Compound, Space group, Method, Remark, top zone-centre optical mode [1/cm]
Sr2MnSi2O7, P-421m, ML-r2SCAN+U, without LO-TO splitting, 1020
orthorhombic CeNi2In, Pmma, ML-r²SCAN, without LO-TO splitting, 229
tetragonal Ra2EuMoO6, P4/mmm, ML-r²SCAN, without LO-TO splitting, 730
triclinic K2NF7, P-1, ML-r²SCAN, without LO-TO splitting, 1063
rhombohedral P2CSe, R-3m, ML-r²SCAN, without LO-TO splitting, 861
monoclinic barium zinc pyrovanadate, P21/c, ML-r²SCAN, without LO-TO splitting, 977
CsLiHfTe3, Cmcm, ML-r2SCAN+rVV10, without LO-TO splitting, 308
FeCr7N8, Cmc21, ML-r²SCAN, without LO-TO splitting, 683
hexagonal lithium metathiogermanate, P61, ML-r2SCAN+rVV10, without LO-TO splitting, 467
NaTlSe2, Pmc21, ML-r²SCAN, without LO-TO splitting, 217
orthorhombic CrVO(BO3), Pnma, ML-r2SCAN+U, without LO-TO splitting, 1256
ScSi6Ru6, P6/mmm, ML-r²SCAN, without LO-TO splitting, 452
TlGdP4, P4/nbm, ML-r2SCAN+rVV10, without LO-TO splitting, 469
wurtzite-derived Zn3WN4, -, ML-r²SCAN, without LO-TO splitting, 889
trigonal LaScTh6S12, P-31m, ML-r2SCANh, without LO-TO splitting, 320
orthorhombic BaTb2NiO5, Immm, ML-r2SCAN+U, without LO-TO splitting, 745